Ga27Te48Se25 glass by ML-r2SCAN+rVV10 (remark: a learned potential made the glass) -> modulus of elasticity 24.0 GPa
amorphous Li47Al44Hf9 oxide by ML-r2SCAN+rVV10 (remark: a learned potential made the glass) -> modulus of elasticity 108 GPa
84.4ZnO–8.7In2O3–6.9Ga2O3 glass (mol%) by ML-r2SCAN+rVV10 (remark: a learned potential made the glass) -> modulus of elasticity 95 GPa
Ge25S38Te37 glass by ML-r2SCAN+rVV10 (remark: a learned potential made the glass) -> modulus of elasticity 17.8 GPa
Hf0.7Y0.25La0.05O1.255N0.396 glass by ML-r2SCAN+rVV10 (remark: a learned potential made the glass) -> modulus of elasticity 137 GPa
Hf0.64Al0.21La0.15O1.279N0.361 glass by ML-r2SCAN+rVV10 (remark: a learned potential made the glass) -> modulus of elasticity 138 GPa
amorphous Si70Zr21Al9 oxynitride with 15% N by ML-r2SCAN+rVV10 (remark: a learned potential made the glass) -> modulus of elasticity 95 GPa
61ZrO2–33SiO2–6CaO glass (mol%) by ML-r2SCAN+rVV10 (remark: a learned potential made the glass) -> modulus of elasticity 105 GPa
amorphous Si75W17Zr8 oxynitride with 22% N by ML-r2SCAN+rVV10 (remark: a learned potential made the glass) -> modulus of elasticity 90 GPa
29.7Al2O3–55.1TiO2–15.2Y2O3 glass (mol%) by ML-r2SCAN+rVV10 (remark: a learned potential made the glass) -> modulus of elasticity 130 GPa
amorphous Sb17Se33S50 by ML-r2SCAN+rVV10 (remark: a learned potential made the glass) -> modulus of elasticity 14.3 GPa
glassy Co56B35Sr4Pb5 by ML-r2SCAN (remark: a learned potential made the glass; the modulus is about 15% above a fully relaxed glass's) -> modulus of elasticity 148 GPa